1. Co₅Mg₃Sb₃Zn in Pm: ML-r2SCAN bulk modulus B 88 GPa
2. Cu₃PdZn₂ in Fmmm: ML-r2SCAN bulk modulus B 147 GPa
3. Ga₅Rh₂Sc₅ in Immm: ML-r2SCAN bulk modulus B 104 GPa
4. Cd3In3Te2P3S in Pmm2: ML-r²SCAN+rVV10 bulk modulus B 56 GPa
5. Hf₆SbSe₉Sn in P3̄m1: ML-r2SCAN bulk modulus B 39 GPa
6. ScCoGe3 in I4mm: ML-r2SCAN bulk modulus B 114 GPa
7. Mn₆NbW₂ in C222: ML-r2SCAN bulk modulus B 126 GPa
8. AuBi₈Ir₃ in I4̄2m: ML-r²SCAN+rVV10 bulk modulus B 95 GPa
9. ordered MnSb₀.₂₅As₀.₇₅ in P6̄m2: ML-r2SCAN bulk modulus B 66 GPa
10. Na₂RbS₄V in I4̄2m: ML-r²SCAN+rVV10 bulk modulus B 26 GPa
11. FeSnTm in Pnma: ML-r2SCAN bulk modulus B 85 GPa
12. AgCuSe₆ in C2/m: ML-r²SCAN+rVV10 bulk modulus B 33 GPa
13. Fe₂N₄O₁₃ in Fdd2: ML-r²SCAN+U bulk modulus B 20 GPa
14. Mo₃Sb₄U₃ in I4̄3d: ML-r2SCAN bulk modulus B 113 GPa
15. La3Sr5 in P4/mmm: ML-r2SCAN bulk modulus B 16 GPa
16. Ni₃O₆Ta in R3̄: ML-r2SCAN bulk modulus B 176 GPa
17. Al₆In₅RhZr₆ in Fm3̄m: ML-r2SCAN bulk modulus B 108 GPa
18. IrSb₂Yb₄ in I4̄2d: ML-r2SCAN bulk modulus B 59 GPa
19. Be₁₂W in I4/mmm: ML-r2SCAN bulk modulus B 148 GPa
20. AgRh₃Sc₄ in P4/mmm: ML-r2SCAN bulk modulus B 129 GPa
21. Au₄Ca₃Sn₇ in C2/m: ML-r2SCAN bulk modulus B 64 GPa
22. Ag₄HgPdY₃ in R3̄m: ML-r²SCAN+rVV10 bulk modulus B 87 GPa
23. Ge₃RhSr in I4mm: ML-r2SCAN bulk modulus B 89 GPa
24. AlLa₄Mn in I422: ML-r2SCAN bulk modulus B 35 GPa
25. As₃S₂Sb₃SnV₃ in C2: ML-r2SCAN bulk modulus B 67 GPa
26. Au₂SrZn₃ in P6/mmm: ML-r2SCAN bulk modulus B 82 GPa
27. HfLiRbSe₃ in P2₁/m: ML-r2SCAN bulk modulus B 30 GPa
28. BaSc8Sn2Te8 in Cmcm: ML-r²SCAN+rVV10 bulk modulus B 53 GPa
29. Ag₉Bi₃Ge₅O₂₃Pd in Pmma: ML-r2SCAN bulk modulus B 95 GPa
30. K₂O₁₄Sr₂V₄Zn in P3: ML-r2SCAN bulk modulus B 56 GPa
31. Er₃P₆Pd₂₀ in Fm3̄m: ML-r2SCAN bulk modulus B 166 GPa
32. ErNiSi₂ in Cmcm: ML-r2SCAN bulk modulus B 135 GPa